Estimated by a model fitted to DFT

InGaAs2, F_As–V_As pair carrying total charge -1, ordered zinc-blende / ML-predicted r2SCAN / migration barrier 2.43 eV
BeO [P63mc], migration of interstitial W, wurtzite, charge +6 / estimated HSE06 / migration energy 3.8 eV
Au [Fm-3m], rhenium hopping via vacancies, fcc, on Au's site, paired with a vacancy of Au / surrogate r2SCAN / migration enthalpy 1.37 eV
YOF [R-3m], Ba migration by the interstitial mechanism, rhombohedral, charge +2 / ML-predicted HSE06 / migration enthalpy 1.93 eV
Ge, mobile interstitial Co carrying total charge 0, diamond-cubic / ML-r2SCAN / migration barrier 0.18 eV
SiC, F substituting Si and migrating via a Si vacancy with charge -2, 4H / ML-estimated r2SCAN / hopping barrier for long-range diffusion 5.4 eV
silicon, Sn on the Si site paired with a Si vacancy carrying total charge -2 / ML-estimated HSE06 / migration enthalpy 1.56 eV
HfO2 [P21/c], +3 state of the interstitial Ti atom, monoclinic / ML-HSE06 / diffusion barrier 2.64 eV
zinc-blende AlAs, -1 state of F on the As site paired with a As vacancy / ML-HSE06 / diffusion barrier 2.71 eV
ZnTe [F-43m], Fe hopping via vacancies, zinc-blende, on Zn's site, paired with a vacancy of Zn, charge 0 / ML-r2SCAN / activation energy for migration 1.36 eV
GeO2 [P42/mnm], +2 state of interstitial Ca, rutile / ML-estimated r2SCAN / activation energy for migration 0.45 eV
ZrO2 [P42/nmc], Mn_int carrying total charge +3, tetragonal / ML-r2SCAN / diffusion barrier 2.11 eV
wurtzite GaN, 0 state of Fe_int / estimated HSE06 / migration barrier 0.88 eV
Al2O3, mobile interstitial Au with charge +2, corundum / ML-r2SCAN / hopping barrier for long-range diffusion 1.93 eV
bixbyite Y2O3, interstitial Co atom, q = +3 / surrogate r2SCAN / energy barrier for diffusion (excluding formation) 1.56 eV
Sc2O3 [Ia-3], interstitial N in charge state +1, bixbyite / estimated HSE06 / hopping barrier for long-range diffusion 1.81 eV
zirconium orthosilicate [I41/amd], vanadium diffusing interstitially, zircon-type, +5 charge state / ML-r2SCAN / migration barrier 0.84 eV
BAs, Ti_B with a neighbouring V_B in charge state -1, zinc-blende / ML-predicted r2SCAN / migration enthalpy 3.78 eV
ZrN, Pd_Zr + V_Zr complex, rock-salt / estimated r2SCAN / rate-limiting migration barrier 3.11 eV
MgO, vacancy-assisted Nb on Mg sites (with V_Mg) with charge +1, rock-salt / surrogate r2SCAN / migration barrier 3.55 eV
cuprite Cu2O, W on interstitial sites in the +1 charge state / ML-predicted r2SCAN / migration barrier 0.89 eV
TiSi2, vacancy-assisted F on Si sites (with V_Si), C54 / ML-predicted r2SCAN / rate-limiting migration barrier 1.07 eV